Estimates for ideal, clean interfaces

With ML-estimated r²SCAN+rVV10, we obtain for P21/c MoO2(10-1) on I4/mmm Ba2ZrO4(110) (remark: this method failed a lab check: work of separation) an ideal work of separation (W_sep) of 1.6 J m-2.
With ML-estimated r²SCAN+rVV10, we obtain for the Au (111) [Fm3̄m]/Al₅C₃N (0001) [P6₃/mmc] interface (remark: this method failed a lab check: work of separation) an ideal work of separation (W_sep) of 1.2 J m-2.
With ML-estimated r²SCAN+rVV10, we obtain for the Pt₃Te₄ (0001) [R3̄m]/Pd₃Sn (110) [Pm3̄m] interface an ideal work of separation (W_sep) of 1.8 J m-2.
Calculations on the Ir (100) [Fm3̄m]/LaN (100) [Fm3̄m] interface with ML-estimated r²SCAN+rVV10 (remark: this method failed a lab check: work of separation) yield an ideal work of separation (W_sep) of 2.8 J m-2.
Calculations on the TaO₂ (110) [P4₂/mnm]/Nb₃B₂ (111) [P4/mbm] interface with ML-estimated r²SCAN+rVV10 yield an ideal work of separation (W_sep) of 3.1 J m-2.
Calculations on P63/mmc Ta3AlC2(0001) on Pnma SrCO3(001) with ML-estimated r²SCAN+rVV10 (remark: this method failed a lab check: work of separation) yield an ideal work of separation (W_sep) of 1.1 J m-2.
Calculations on the TaS₂ (0001) [P6₃/mmc]/SrSn (111) [Cmcm] interface with ML-estimated r²SCAN+rVV10 yield an ideal work of separation (W_sep) of 1.3 J m-2.
With ML-estimated r²SCAN+rVV10, we obtain for Cmcm YSi(001) on Cmcm SrSn(111) an ideal work of separation (W_sep) of 1.1 J m-2.
With ML-estimated r²SCAN+rVV10, we obtain for the TbHg (100) [Pm3̄m]/LaCuOS (001) [P4/nmm] interface (remark: this method failed a lab check: work of separation) an ideal work of separation (W_sep) of 2.6 J m-2.
With ML-estimated r²SCAN+rVV10, we obtain for the ThRh₃ (110) [Pm3̄m]/Pt (110) [Fm3̄m] interface an ideal work of separation (W_sep) of 5.3 J m-2.
With ML-estimated r²SCAN+rVV10, we obtain for the SrCN₂ (011̄2) [R3̄m]/Si₂CN₄ (100) [Aea2] interface an ideal work of separation (W_sep) of 0.9 J m-2.
Calculations on the Pt (110) [Fm3̄m]/Si₃Ge (112) [P4̄m2] [diamond structure (110)] interface with ML-estimated r²SCAN+rVV10 (remark: this method failed a lab check: work of separation) yield an ideal work of separation (W_sep) of 4.8 J m-2.
With ML-estimated r²SCAN+rVV10, we obtain for the Pd₃B (001) [Pnma]/V₆Si₅ (110) [Ibam] interface an ideal work of separation (W_sep) of 3.6 J m-2.
With ML-estimated r²SCAN+rVV10, we obtain for the YAg (110) [Pm3̄m]/HfO₂ (110) [Pca2₁] interface (remark: this method failed a lab check: work of separation) an ideal work of separation (W_sep) of 2.7 J m-2.
With ML-estimated r²SCAN+rVV10, we obtain for Cu₃Au (111) deposited on CoSi₂ (111) (fluorite type) (remark: this method has passed no lab check, and failed one on pairs that react) a separation work of 2.8 J m-2.
Calculations on the TiGe₂ (010) [Fddd]/AlF₃ (0001) [R3̄c] interface with ML-estimated r²SCAN+rVV10 (remark: this method failed a lab check: work of separation) yield an ideal work of separation (W_sep) of 0.8 J m-2.